Estimates for ideal, clean interfaces

Compound	Theory	Remark	Result
MnAl(001) grown on ScAlN2(100) [wurtzite (11-20)]	ML-predicted r2SCAN+rVV10	this method failed a lab check: work of separation	work of separation per unit area 2.37 J/m2
V8N(100) grown on MoP(0001)	ML-predicted r2SCAN+rVV10	-	work of separation per unit area 5.83 J/m2
VN(100) grown on Sc4C3(110)	ML-predicted r2SCAN+rVV10	this method failed a lab check: work of separation	work of separation per unit area 2.39 J/m2
Pm-3m BaMoO3(110) on Fd-3m MgCu2(110)	ML-predicted r2SCAN+rVV10	-	work of separation per unit area 1.44 J/m2
Cmcm YSi(111) on P63/mcm Zr5Al3C(10-10)	ML-predicted r2SCAN+rVV10	-	work of separation per unit area 2.49 J/m2
4H SiC(0001)B on P63/mmc Na3Sb(0001)	ML-predicted r2SCAN+rVV10	-	work of separation per unit area 1.39 J/m2
Na(100) grown on InGaAs2(100) [zincblende (110)]	ML-predicted r2SCAN+rVV10	this method failed a lab check: work of separation	work of separation per unit area 0.87 J/m2
I4/m Ba2CaWO6(110) on Fm-3m SnF3(100)	ML-predicted r2SCAN+rVV10	-	work of separation per unit area 1.47 J/m2
MgPdF6(01-12) grown on MgV2O6(001)	ML-predicted r2SCAN+rVV10	-	work of separation per unit area 0.41 J/m2
R-3m CaCN2(01-12) on F-43m AlSb(110)	ML-predicted r2SCAN+rVV10	-	work of separation per unit area 0.54 J/m2
Pm-3m CoAl(100) on P4/nmm ThOS(001)	ML-predicted r2SCAN+rVV10	this method failed a lab check: work of separation	work of separation per unit area 3.13 J/m2
Cu2CdSnTe4(001) grown on NaCl(100)	ML-predicted r2SCAN+rVV10	-	work of separation per unit area 0.22 J/m2
Ti3SiC2(0001) grown on UO2F2(0001)	ML-predicted r2SCAN+rVV10	this method failed a lab check: work of separation	work of separation per unit area 2.68 J/m2
SrPd5(11-21) grown on bcc W(110)	ML-predicted r2SCAN+rVV10	-	work of separation per unit area 4.02 J/m2
CuAu(110) grown on ZnSe(111)A	ML-predicted r2SCAN+rVV10	this method failed a lab check: work of separation	work of separation per unit area 1.2 J/m2
Zn(0001) grown on BeTe(110)	ML-predicted r2SCAN+rVV10	this method failed a lab check: work of separation	work of separation per unit area 0.29 J/m2
Ta3B2(100) grown on hexagonal CdS(11-20)	ML-predicted r2SCAN+rVV10	this method failed a lab check: work of separation	work of separation per unit area 2.13 J/m2
Ni(111)/SrMoO4(112)	ML-predicted r2SCAN+rVV10	this method failed a lab check: a work of adhesion's change between two substrates	interface separation energy 0.88 J/m2
Im-3m Na(110) on P-4m2 AlInAs2(100) [zincblende (110)]	ML-predicted r2SCAN+rVV10	this method failed a lab check: work of separation	work of separation per unit area 1.04 J/m2
CrB(010) grown on Rh2O3(001)	ML-predicted r2SCAN+rVV10	this method failed a lab check: work of separation	work of separation per unit area 4.3 J/m2
Ca4Al6O13(100) grown on BaS(100)	ML-predicted r2SCAN+rVV10	-	work of separation per unit area 0.89 J/m2
P42/mnm MoO2(001) on Pmc21 AlGaN2(010) [wurtzite (10-10)]	ML-predicted r2SCAN+rVV10	this method failed a lab check: work of separation	work of separation per unit area 2.29 J/m2
LiGa(111) grown on Pa(110)	ML-predicted r2SCAN+rVV10	-	work of separation per unit area 2.11 J/m2
P63/mmc Sr(10-11) on Fd-3m LaRh2(110)	ML-predicted r2SCAN+rVV10	-	work of separation per unit area 2.15 J/m2